Estimates, from a fitted model

One useful number: Ti2Cu3Bi3Se7 has an ML-estimated electron affinity of 5.3 electron volts.
Note that the room-temperature ML-estimated surface electron affinity of Pnma CsPGe2 is 2.52 electron volts.